Estimates, from a fitted model

# ML-estimated band-gap energy [eV]; ML-estimated dielectric constant
CuSbPbS1.8Se1.2: 1.04 38.8
Rb3Ho0.5Er2.5P4S16: 2.90 9.8
EuMn0.01Cd0.99GeSe4: 2.22 11.9
Ti0.5Mn0.5O2: 1.62 29.8
Li0.5Zn0.4Ge1.6Ga0.5N3: 3.39 9.8
Li2MgSnS4: 3.22 7.1
Ga5GePb4S11.4Se0.6: 2.25 25.0
Ga1.88Sb0.12S0.3: 0.94 24.3
BaK2SnTe4: 1.55 10.5
Cd0.1In0.9Te0.07As0.93: 0.52 15.5
FePF: 1.04 15.7
P2Co0.16Pb1.84O7: 4.05 20.8
CuRh0.5Al1.5O4: 2.19 10.9
Li5AlS4: 4.50 8.3
Ti0.98Pr0.02O2: 3.19 56
Zn0.27Cd0.73O (space group Fm-3m): 2.62 18.8
K5TbBr8: 5.42 6.0
K2BaSnS4 (space group I-42d): 3.30 9.7
Pt0.95Ti0.05Se2: 0.91 23.0
Tl0.99Na0.01GaCl4: 4.77 8.7
Rb2AgCl6Bi: 2.67 11.8
CsBe2Zn4InSe8: 2.63 9.1
Tb5O4(SO3)2Cl3: 4.81 10.6
NiNd2O3.84S0.16: 3.17 24.0
Sn0.14Si0.86Cu2S3: 2.06 10.0
Cd0.59Hg0.41Se: 0.77 14.6
KAgS: 1.87 11.0
BaDyCuS3: 2.33 13.3
LaBiGa2O6: 3.03 32.4
Ca3.6Tm0.4Bi3: 0.42 20.2
NiCo4CuO8: 0.96 11.3
Ba0.0265In0.5035Ga0.37Al0.1As: 0.95 14.3